Machine-learning estimates, not calculations

## KCl(110) (Fm-3m)/Th₃P₄(110) (I-43d) junction
estimated r²SCAN+rVV10 results
work of separation: 0.55 J/m²

## I4/mmm Sr2ZnN2(001) on Fdd2 PtF4(010)
estimated r²SCAN+rVV10 results
work of separation: 3.72 J/m²

## W₂C(010) (Pbcn)/HfW₂(110) (Fd-3m) junction
estimated r²SCAN+rVV10 results
work of separation: 5.76 J/m²

## CuZn(110) on N-ended Ta2N(−12−11) (ε-Fe2N structure)
estimated r²SCAN+rVV10 results
remark: this method has passed no lab check, and failed one on pairs that react
work of separation: 2.64 J/m²

## FePt(101) (P4/mmm)/Au(110) (Fm-3m) junction
estimated r²SCAN+rVV10 results
work of separation: 2.59 J/m²

## Fd-3m LaPt2(110) on Fd-3m LuIr2(110)
estimated r²SCAN+rVV10 results
work of separation: 4.25 J/m²

## Ni₃P(110) (I-4)/MgI₂(0001) (P-3m1) junction
estimated r²SCAN+rVV10 results
remark: this method failed a lab check: work of separation
work of separation: 0.34 J/m²

## In(101) (I4/mmm)/SrPd₂(100) (Fd-3m) junction
estimated r²SCAN+rVV10 results
work of separation: 2.22 J/m²

## P4/mbm Hf3Si2(110) on Pnma LaGaO3(110)
estimated r²SCAN+rVV10 results
remark: this method failed a lab check: work of separation
work of separation: 3.19 J/m²

## P63mc MoN(11-20) on Pm-3m ZrRh3(111)
estimated r²SCAN+rVV10 results
work of separation: 4.36 J/m²

## AlGaN₂(110) (Pmc2₁) [wurtzite (10-10)]/Cu₂HgSiS₄(110) (Pmn2₁) junction
estimated r²SCAN+rVV10 results
work of separation: 0.88 J/m²

## Pd₃Te₂(021) (Cmcm)/BaMg₂P₂(0001) (P-3m1) junction
estimated r²SCAN+rVV10 results
remark: this method failed a lab check: work of separation
work of separation: 1.4 J/m²

## V₃Sb(100) (Pm-3n)/NbSe₂(0001) (P6₃/mmc) junction
estimated r²SCAN+rVV10 results
work of separation: 2.03 J/m²

## film of Sc(0001) on Si-terminated Mo₃Si(110)
estimated r²SCAN+rVV10 results
remark: this method has passed no lab check, and failed one on pairs that react
work of separation: 3.77 J/m²

## MoP(0001) (P-6m2)/Zr₃Te(110) (I-4) junction
estimated r²SCAN+rVV10 results
work of separation: 4.89 J/m²

## BeTe(110) (F-43m)/TlBr(110) (Pm-3m) junction
estimated r²SCAN+rVV10 results
work of separation: 0.51 J/m²